Machine-learning estimates for real and hypothetical materials.

According to ML-r2SCAN, RuSb in contact with SiGe(110) has an interface energy per unit area of 0.11 J m-2. At the ML-r2SCAN level, Sc3CoC4 in contact with β-Ga2O3(001) shows an interface energy per unit area of -2.87 J m-2. According to ML-r2SCAN, PdGe in contact with CdSe(0001) has an interface energy per unit area of 0.79 J m-2. According to ML-r2SCAN, Ti3Ir in contact with α-Ga2O3(0001) has an interface energy per unit area of -3.75 J m-2. At the ML-r2SCAN level, HfSi on AlGaN2(0001) shows an interface energy per unit area of 0.65 J m-2. At the ML-r2SCAN level, TaRu in contact with Si(110), with interfacial In shows an interface energy per unit area of 0.19 J m-2. According to ML-r2SCAN, ZrGa2 in contact with diamond(111) has an interface energy per unit area of 3.19 J m-2. According to ML-r2SCAN, SrGe in contact with CdZnTe2(001) has an interface energy per unit area of -1.00 J m-2. At the ML-r2SCAN level, Hf5Si3 in contact with Si(100), with interfacial P shows an interface energy per unit area of 0.80 J m-2. At the ML-r2SCAN level, LaRh2 on Si(110) shows an interface energy per unit area of -0.93 J m-2. According to ML-r2SCAN, LaPt2 on GaAs(001) has an interface energy per unit area of 0.11 J m-2. At the ML-r2SCAN level, RuO2 in contact with InAlP2(110) shows an interface energy per unit area of -4.22 J m-2.